- amorphous Sr–Si–Al–O (17.7 at.% Sr, 11.9 at.% Si, 11.5 at.% Al and 58.8 at.% O): ML-r2SCAN+rVV10 (remark: a learned potential made the glass) density 3.53 g/cm³
- amorphous AgTe (atomic ratio Ag:Te = 43:57): ML-r2SCAN+rVV10 (remark: a learned potential made the glass) density 7.33 g/cm³
- amorphous Ge–Al–Ga–O (24.9 at.% Ge, 6.7 at.% Al, 3.5 at.% Ga and 65 at.% O): ML-r2SCAN+rVV10 (remark: a learned potential made the glass) density 3.79 g/cm³
- amorphous Al–Zr–O–N (36 at.% Al, 7.9 at.% Zr, 28.6 at.% O and 27.5 at.% N): ML-r2SCAN+rVV10 (remark: a learned potential made the glass) density 3.67 g/cm³